ML estimates for known or invented materials

ML-r²SCAN+rVV10 with HSE06 band edges gives the Ta$_2$O$_5$(110)/hexagonal CdSe(10$\bar{1}$0) heterojunction a conduction band lineup (Ta$_2$O$_5$ measured from CdSe) of 1.50 eV.

ML-r²SCAN+rVV10 with HSE06 band edges predicts that Fm-3m MgO(100) on P-3m1 SrMg2Sb2(0001) has a conduction band lineup (MgO measured from SrMg$_2$Sb$_2$) of 2.04 eV.

ML-r²SCAN+rVV10 with HSE06 band edges gives Pn-3m Ag2O(110) on Cmcm Ta3N5(110) a conduction band lineup (Ag$_2$O measured from Ta$_3$N$_5$) of -1.21 eV.

ML-r²SCAN+rVV10 with HSE06 band edges predicts that the KAlF$_4$(001)/Si(100) heterojunction has a conduction band lineup (KAlF$_4$ measured from Si) of 5.24 eV.

ML-r²SCAN+rVV10 with HSE06 band edges gives the HfSe$_2$(0001)/RuSi(100) heterojunction a conduction band lineup (HfSe$_2$ measured from RuSi) of -0.12 eV.

ML-r²SCAN+rVV10 with HSE06 band edges predicts that the LaN(100)/MgWO$_4$(010) heterojunction has a conduction band lineup (LaN measured from MgWO$_4$) of -0.34 eV.

ML-r²SCAN+rVV10 with HSE06 band edges gives the KZnF$_3$(100)/In$_4$Se$_3$(100) heterojunction a conduction band lineup (KZnF$_3$ measured from In$_4$Se$_3$) of 2.02 eV.

ML-r²SCAN+rVV10 with HSE06 band edges predicts that P-4m2 HgCdTe2(001) [zincblende (100)] on F-43m AlP(100) has a conduction band lineup (HgCdTe$_2$ measured from AlP) of -1.19 eV.

ML-r²SCAN+rVV10 with HSE06 band edges predicts that the KLaO$_2$(10$\bar{1}$4)/Rb$_3$AuO(110) heterojunction has a conduction band lineup (KLaO$_2$ measured from Rb$_3$AuO) of 2.72 eV.

ML-r²SCAN+rVV10 with HSE06 band edges predicts that P-3m1 CaZn2As2(0001) on P-3m1 BaMg2Sb2(0001), fit 2 has a conduction band lineup (CaZn$_2$As$_2$ measured from BaMg$_2$Sb$_2$) of 0.36 eV.

ML-r²SCAN+rVV10 with HSE06 band edges predicts that the AlAs(110)/YFeO$_3$(001) heterojunction has a conduction band lineup (AlAs measured from YFeO$_3$) of 0.57 eV.

ML-r²SCAN+rVV10 with HSE06 band edges predicts that Fm-3m K2Pt(111) on Pnnm FeSe2(001) has a conduction band lineup (K$_2$Pt measured from FeSe$_2$) of -0.21 eV.

ML-r²SCAN+rVV10 with HSE06 band edges predicts that I-42d CaGeN2(101) on Pbam PbZrO3(100), fit 2 has a conduction band lineup (CaGeN$_2$ measured from PbZrO$_3$) of 0.73 eV.

ML-r²SCAN+rVV10 with HSE06 band edges gives the RbCl(110)/Sb$_2$Te$_3$(0001) heterojunction a conduction band lineup (RbCl measured from Sb$_2$Te$_3$) of 3.69 eV.

ML-r²SCAN+rVV10 with HSE06 band edges gives the NaBr(100)/RbLuSe$_2$(10$\bar{1}$1) heterojunction a conduction band lineup (NaBr measured from RbLuSe$_2$) of 0.86 eV.

ML-r²SCAN+rVV10 with HSE06 band edges predicts that the NaN$_3$(01$\bar{1}$2)/Sb$_2$TeSe$_2$(0001) heterojunction has a conduction band lineup (NaN$_3$ measured from Sb$_2$TeSe$_2$) of 3.75 eV.

ML-r²SCAN+rVV10 with HSE06 band edges gives the CaI$_2$(0001)/RbDyO$_2$(10$\bar{1}$1) heterojunction, coincidence cell 3 (remark: 4f levels left out) a conduction band lineup (CaI$_2$ measured from RbDyO$_2$) of -2.83 eV.

ML-r²SCAN+rVV10 with HSE06 band edges gives the LaLuO$_3$(100)/MnSe(100) heterojunction a conduction band lineup (LaLuO$_3$ measured from MnSe) of 1.57 eV.

ML-r²SCAN+rVV10 with HSE06 band edges gives the CaO$_2$H$_2$(0001)/Sb$_2$Te$_3$(0001) heterojunction a conduction band lineup (CaO$_2$H$_2$ measured from Sb$_2$Te$_3$) of 4.66 eV.

ML-r²SCAN+rVV10 with HSE06 band edges predicts that C2/m SrBi2O4(100) on Pnma SrCaSi(100) has a conduction band lineup (SrBi$_2$O$_4$ measured from SrCaSi) of -0.35 eV.

ML-r²SCAN+rVV10 with HSE06 band edges gives rhombohedral LiCoO2 (0001) on cubic ZrO2 (110), lattice match 2 a conduction band lineup (LiCoO$_2$ measured from ZrO$_2$) of -0.30 eV.

ML-r²SCAN+rVV10 with HSE06 band edges predicts that F-43m CuBr(110) on C2/m Ga2O3(100) has a conduction band lineup (CuBr measured from Ga$_2$O$_3$) of 0.73 eV.

ML-r²SCAN+rVV10 with HSE06 band edges gives the trigonal Si$_3$N$_4$(10$\bar{1}$0)/K$_2$SO$_4$(100) heterojunction a conduction band lineup (Si$_3$N$_4$ measured from K$_2$SO$_4$) of 1.04 eV.

ML-r²SCAN+rVV10 with HSE06 band edges predicts that the KMgF$_3$(110)/Si$_2$N$_2$O(100) heterojunction, coincidence cell 3 has a conduction band lineup (KMgF$_3$ measured from Si$_2$N$_2$O) of 0.34 eV.

ML-r²SCAN+rVV10 with HSE06 band edges predicts that Pmc21 InGaN2(100) [wurtzite (11-20)] on P4/ncc Sr3SiO5(110) has a conduction band lineup (InGaN$_2$ measured from Sr$_3$SiO$_5$) of -3.21 eV.

ML-r²SCAN+rVV10 with HSE06 band edges predicts that the Ca$_4$Sb$_2$O(001)/ZnTe(110) heterojunction has a conduction band lineup (Ca$_4$Sb$_2$O measured from ZnTe) of -0.12 eV.

ML-r²SCAN+rVV10 with HSE06 band edges predicts that the CsCl(110)/SrTiO$_3$(110) heterojunction has a conduction band lineup (CsCl measured from SrTiO$_3$) of 2.49 eV.

ML-r²SCAN+rVV10 with HSE06 band edges gives the RbDyO$_2$(0001)/Si(110) heterojunction, coincidence cell 2 (remark: 4f levels left out) a conduction band lineup (RbDyO$_2$ measured from Si) of 3.67 eV.

ML-r²SCAN+rVV10 with HSE06 band edges predicts that R-3m Sr2NBr(0001) on F-43m GaSb(100) has a conduction band lineup (Sr$_2$NBr measured from GaSb) of 0.95 eV.

ML-r²SCAN+rVV10 with HSE06 band edges predicts that the NaCl(110)/SnO(001) heterojunction has a conduction band lineup (NaCl measured from SnO) of 3.01 eV.

ML-r²SCAN+rVV10 with HSE06 band edges gives P3121 GeO2(10-10) on F-43m BP(111)B, fit 2 a conduction band lineup (GeO$_2$ measured from BP) of 0.02 eV.

ML-r²SCAN+rVV10 with HSE06 band edges predicts that a film of rhombohedral LiCoO2 (0001) on chalcopyrite MgGeAs2 (110) has a conduction band lineup (LiCoO$_2$ measured from MgGeAs$_2$) of 2.07 eV.